According to ML-DFT-r2SCAN, Sr2Pt7Ge (P-4m2) has a reflectance (550 nm) of 56.0 %.